{"formula": "amorphous In29Sn27Ga26Zn18 oxide", "xc": "ML-r2SCAN+rVV10", "remark": "a learned potential made the glass", "energy of formation [eV per atom]": -1.80}
{"formula": "YScTe2Se2", "sg": "C2/c", "case": "Cu substituting for Y", "xc": "ML-r2SCAN with HSE06 band edges", "remark": "further charges may be stable", "(+1/0) defect level above the top of the valence band [eV]": 0.04}